| compound | space group | functional | spin-splitting parameter α of the conduction band [eV Å] |
|---|---|---|---|
| tetragonal PaCa2K3S6 | P-4m2 | ML-r2SCAN + SOC | 0.0494 |
| cubic SnGa2S4 | Fd-3m | ML-r2SCAN + SOC | 0.0000 |
| orthorhombic HgNa2Br4 | Pnma | ML-r2SCAN + SOC | 0.0000 |
| rhombohedral Au2BiTlCl6 | R-3 | ML-r2SCAN + SOC | 0.0000 |
| triclinic C26H32P2 | P-1 | ML-r2SCAN + SOC | 0.0000 |
| tetragonal Ga2BaO4 | P4/nbm | ML-r2SCAN + SOC | 0.0000 |
| monoclinic Cr2SiOSe4 | C2/m | ML-r2SCAN + SOC | 0.0000 |
| monoclinic TaRaAsO6 | P21/m | ML-r2SCAN + SOC | 0.0000 |
| hexagonal Ni2SrBaP4O16 | P63 | ML-r2SCAN + SOC | 0.0618 |
| HfCaS3 | Pnma | ML-r2SCAN + SOC | 0.0000 |
| orthorhombic CdK2CsBr5 | Pmma | ML-r2SCAN + SOC | 0.0000 |
| skinnerite (Cu3SbS3) | - | ML-r2SCAN + SOC | 0.0000 |
| Li2Ba2CeS5 | C2/m | ML-r2SCAN + SOC | 0.0000 |
| TlTaO2F2 | C2 | ML-r2SCAN + SOC | 0.3369 |
| RbNaF3 | C2/m | ML-r2SCAN + SOC | 0.0000 |
| triclinic MgHfRb2Ge2Se7 | P-1 | ML-r2SCAN + SOC | 0.0000 |
| orthorhombic Sr3BaGe2 | Pmc21 | ML-r2SCAN + SOC | 0.1106 |
| tetragonal HgBeSi2P4 | I-4 | ML-r2SCAN + SOC | 0.0767 |
| orthorhombic Sr3Te2Se | Immm | ML-r2SCAN + SOC | 0.0000 |
| C12H12CdN10O2 | P21/c | ML-r2SCAN + SOC | 0.0000 |
| monoclinic AgIn4Na7Cs4Br16 | C2 | ML-r2SCAN + SOC | 0.1212 |
| C4H10MnCl4F6N2 | C2/c | ML-r2SCAN + SOC | 0.0000 |
| monoclinic VBaNaSe4 | Cm | ML-r2SCAN + SOC | 0.0714 |
| hexagonal SnAg2CdMgTe5 | P63mc | ML-r2SCAN + SOC | 0.3678 |